orthorhombic Zr2Ge3Si [C2221, orthorhombic]
functional: ML-HSE06 hybrid DFT
estimated VBM–CBM gap: 0.00 eV

tetragonal YCu2BO5 [P4mm, tetragonal]
functional: ML-HSE06 hybrid DFT
estimated VBM–CBM gap: 2.96 eV

cubic V2SiIn4 [Fd-3m, cubic]
functional: ML-HSE06 hybrid DFT
estimated VBM–CBM gap: 0.00 eV

rhombohedral Ta4VOSe9 [R3m, rhombohedral]
functional: ML-HSE06 hybrid DFT
estimated VBM–CBM gap: 0.00 eV

Yb7Ir16SiO48 [P-31m]
functional: ML-HSE06 hybrid DFT
estimated VBM–CBM gap: 0.00 eV

monoclinic Ti3Ru2O11 [C2/c, monoclinic]
functional: ML-HSE06 hybrid DFT
estimated VBM–CBM gap: 1.64 eV

Cu2AsCl8 [C2/m]
functional: ML-HSE06 hybrid DFT
estimated VBM–CBM gap: 0.00 eV

rhombohedral CaMgGa2Se6 [R3, rhombohedral]
functional: ML-HSE06 hybrid DFT
estimated VBM–CBM gap: 1.73 eV

Sb2(SeO3)F2 [Pnma]
functional: ML-HSE06 hybrid DFT
estimated VBM–CBM gap: 4.25 eV

In3VO7 [R3m]
functional: ML-HSE06 hybrid DFT
estimated VBM–CBM gap: 4.17 eV

monoclinic CoNb2Te4S2 [C2/m, monoclinic]
functional: ML-HSE06 hybrid DFT
estimated VBM–CBM gap: 0.00 eV

orthorhombic K4V2O7 (potassium pyrovanadate) [Pbcm, orthorhombic]
functional: ML-HSE06 hybrid DFT
estimated VBM–CBM gap: 5.12 eV

Cs2AgAlAs2 [P42/m]
functional: ML-HSE06 hybrid DFT
estimated VBM–CBM gap: 1.66 eV

triclinic Cs4Ni3O6 [P-1, triclinic]
functional: ML-HSE06 hybrid DFT
estimated VBM–CBM gap: 2.32 eV

orthorhombic Mg2Cd9Se10S [Immm, orthorhombic]
functional: ML-HSE06 hybrid DFT
estimated VBM–CBM gap: 0.76 eV

cubic K3HSe [Pm-3m, cubic]
functional: ML-HSE06 hybrid DFT
estimated VBM–CBM gap: 3.87 eV

triclinic PdLaP2S6 [P-1, triclinic]
functional: ML-HSE06 hybrid DFT
estimated VBM–CBM gap: 1.99 eV

monoclinic KSm2C3N5O7 [P21/c, monoclinic]
functional: ML-HSE06 hybrid DFT
remark: 4f levels left out
estimated VBM–CBM gap: 5.08 eV

orthorhombic SrAl4S7 [Pmn21, orthorhombic]
functional: ML-HSE06 hybrid DFT
estimated VBM–CBM gap: 4.38 eV

monoclinic CuAlCl [C2/m, monoclinic]
functional: ML-HSE06 hybrid DFT
estimated VBM–CBM gap: 0.00 eV

orthorhombic CsAg3Zn2Br8 [Pmn21, orthorhombic]
functional: ML-HSE06 hybrid DFT
estimated VBM–CBM gap: 3.36 eV

triclinic Y6Zn26Cd4S39 [P-1, triclinic]
functional: ML-HSE06 hybrid DFT
estimated VBM–CBM gap: 3.00 eV

tetragonal Ca2ScS2 [P4/m, tetragonal]
functional: ML-HSE06 hybrid DFT
estimated VBM–CBM gap: 0.00 eV

monoclinic C16H17NO4 [C2/c, monoclinic]
functional: ML-HSE06 hybrid DFT
estimated VBM–CBM gap: 3.91 eV